Neural-network predictions for possibly hypothetical materials (not calculations)

ML-r²SCAN run on Hf31C16N16 (R3m), neutral N vacancy, N-rich finished: formation energy E_f = 2.73 eV
ML-r²SCAN run on triclinic C13H11N3OS (P-1), neutral nitrogen-site vacancy (V_N), N-rich chemical potentials finished: formation energy E_f = 0.97 eV
ML-r²SCAN run on tetragonal Mn1 Ni3 Sb3 Ti2 (I4mm), neutral nickel-site vacancy (V_Ni), Ni-rich chemical potentials finished: formation energy E_f = 0.49 eV
ML-r²SCAN run on monoclinic Au1 La2 Mg2 Mn3 (Cm), neutral gold-site vacancy (V_Au), Au-rich chemical potentials finished: formation energy E_f = 2.35 eV
ML-r²SCAN run on orthorhombic Ag5 S4 Si3 Tb6 (Immm), neutral sulfur-site vacancy (V_S), S-rich chemical potentials finished: formation energy E_f = 4.69 eV
ML-r²SCAN run on monoclinic Ag3 Ga1 Pd2 (Cm), neutral palladium-site vacancy (V_Pd), Pd-rich chemical potentials finished: formation energy E_f = 1.12 eV
ML-r²SCAN run on trigonal Ag2 Ca1 O2 (P-3m1), neutral oxygen-site vacancy (V_O), O-rich chemical potentials finished: formation energy E_f = 2.48 eV
ML-r²SCAN run on rhombohedral B8 Tl2 Y5 (R-3m), neutral thallium-site vacancy (V_Tl), Tl-rich chemical potentials finished: formation energy E_f = 1.29 eV
ML-r²SCAN run on trigonal Ca1 Co3 Mg12 Ti9 Zn6 (P-3m1), neutral cobalt-site vacancy (V_Co), Co-rich chemical potentials finished: formation energy E_f = 1.63 eV
ML-r²SCAN+rVV10 run on Tb3InS6 (Pnnm), neutral S vacancy, S-rich finished: formation energy E_f = 2.38 eV
ML-r²SCAN run on trigonal Ga3 Ti2 (P-3m1), neutral titanium-site vacancy (V_Ti), Ti-rich chemical potentials finished: formation energy E_f = 1.62 eV
ML-r²SCAN run on tetragonal ordered In0.5Al0.5F2 (I4/mcm), neutral fluorine-site vacancy (V_F), F-rich chemical potentials finished: formation energy E_f = 6.20 eV
ML-r²SCAN run on tetragonal Hf1 Na6 O5 (I4mm), neutral oxygen-site vacancy (V_O), O-rich chemical potentials finished: formation energy E_f = 5.87 eV
ML-r²SCAN run on PdO2 (P63mc), neutral Pd vacancy, Pd-rich finished: formation energy E_f = 5.49 eV
ML-r²SCAN run on trigonal Mg6 Pd1 Ru2 (P-3m1), neutral ruthenium-site vacancy (V_Ru), Ru-rich chemical potentials finished: formation energy E_f = 0.95 eV
ML-r²SCAN run on Zr4V4Fe3Co3 (I4mm), neutral Fe vacancy, Fe-rich finished: formation energy E_f = 1.84 eV